Estimates for ideal, clean interfaces

Crystal  Theory  Ideal work of separation (W$_{sep}$) [J/m^2]
orthorhombic LaRhO$_{3}$(001) deposited on orthorhombic GdScO$_{3}$(100)  ML-estimated r2SCAN+rVV10  3.2
rhombohedral Sr$_{2}$NI(11$\bar{2}$0) deposited on cubic BaO(100)  ML-estimated r2SCAN+rVV10  0.7